Zr₂P₄O₁₁F₆ (P4̄m2) | ML-r2SCAN+rVV10 | mh*: 5 mₑ
PbEr₂CoO₅ (Immm) | ML-r2SCAN+U | mh*: 4 mₑ
Ba₂InSb₂F (P4₂/mcm) | ML-r2SCAN+rVV10 | mh*: 0.5 mₑ
Rb₃TlMo₂O₈ (Cm) | ML-r²SCAN | mh*: 5 mₑ
Li₂CoCrO₄ (P2/m) | ML-r²SCAN | mh*: 5 mₑ
NiZn4Te5 (P21) | ML-r2SCAN, averaged at 300 K, over all directions | average hole effective mass: 0.8 mₑ
C₁₄H₁₄AgN₅O₃ (P2/c) | ML-r2SCAN+rVV10 | mh*: 8 mₑ
B₁₀H₁₂CuPr₂O₈S₂ (P2₁/c) | ML-r2SCAN+rVV10 | mh*: 7 mₑ
PtAlNbO₆ (P1) | ML-r²SCAN | mh*: 2.9 mₑ
Li₇LaMnS₆ (P3₁) | ML-r2SCAN+rVV10 | mh*: 4 mₑ
Zn3In7O13Cl (P2) | ML-r²SCAN | mh*: 4 mₑ
Cs₄Ag₂BiSb (Amm2) | ML-r2SCAN+rVV10 | mh*: 2.4 mₑ
In₆Cr₄Se₁₅ (C2/c) | ML-r²SCAN | mh*: 2.5 mₑ
LiAg₂USe₄ (P2/m) | ML-r²SCAN | mh*: 0.6 mₑ
FrTiI₃ (C2/m) | ML-r2SCAN+U+rVV10 | mh*: 9 mₑ
Ti₃SeS₈ (R3̄m) | ML-r2SCAN+rVV10 | mh*: 0.6 mₑ
LaNdBiIO₄ (P1̄) | ML-r²SCAN | mh*: 2.0 mₑ
InRhO3 (P3m1) | ML-r²SCAN | mh*: 3 mₑ
Na₂C₃O₃N₃H (Cmcm) | ML-r²SCAN | mh*: 6 mₑ
ordered Mg₀.₂₅Zn₀.₇₅O (Pmmm) | ML-r²SCAN | mh*: 1.1 mₑ
Li₂CaHfSe₄ (P2/m) | ML-r²SCAN | mh*: 0.7 mₑ
CaB2O(OH)6·2H2O (P-1) | ML-r2SCAN+rVV10 | mh*: 14 mₑ
K₃NbF₈ (P6₃mc) | ML-r²SCAN | mh*: 13 mₑ
Tl₃Ga₇S₁₂ (P4₂mc) | ML-r²SCAN | mh*: 2.3 mₑ